Estimated by a model fitted to DFT

At the ML-predicted r²SCAN+rVV10 level, CuS(0001) on WSi2(110) shows a work of separation of 1.92 J/m^2. At the ML-predicted r²SCAN+rVV10 level, Yb(111) on YOF(01-12) (remark: this method failed a lab check: work of separation) shows a work of separation of 1.19 J/m^2. At the ML-predicted r²SCAN+rVV10 level, Fm-3m CaS(100) on P21/m ZrSe3(001) shows a work of separation of 0.34 J/m^2. According to ML-predicted r²SCAN+rVV10, C2/m SrBi2O4(100) on Fd-3m C(110) has a work of separation of 0.62 J/m^2. According to ML-predicted r²SCAN+rVV10, CoAl(111) on Bi(0001) has a work of separation of 2.32 J/m^2. According to ML-predicted r²SCAN+rVV10, MoO3(100) on Ga2Se3(010) has a work of separation of 0.31 J/m^2. According to ML-predicted r²SCAN+rVV10, P63/mmc Os(0001) on Pm-3n Mo3Ga(110) has a work of separation of 5.4 J/m^2. At the ML-predicted r²SCAN+rVV10 level, Pnma Pt2Ge3(001) on Pnma IrGe(001) shows a work of separation of 3.24 J/m^2.